These calculated values have been blurred a little, so none is exact

formula & symmetry & system & theory & remark & result \\
\hline
BN & F-43m & single Be atom replacing B in the first coordination shell of the V_B defect & approximate HSE06 & Be_B–v_B(-3) may not be converged; Be_B–v_B can rearrange into a lower defect & location of ε(-2/-3) above the valence band edge 3.5 eV \\
diamond & - & single As atom replacing C directly beside the N_C substitutional defect & approximate HSE06 & - & binding energy of the pair in charge state 0 1.85 eV \\
GaAs & F-43m & Fe migration by the interstitial mechanism, zinc-blende, charge +1, unpaired electrons: 3 & approximate r2SCAN & The search reached its limit of time before it had tried every likely hop, so a lower path is likelier than usual & migration barrier (in all three dimensions) 0.38 eV \\
wurtzite GaN & - & indium on the gallium site beside substitutional beryllium on the gallium sublattice & approximate HSE06 & - & binding energy (positive if they attract) (between neutral defects) 0.19 eV \\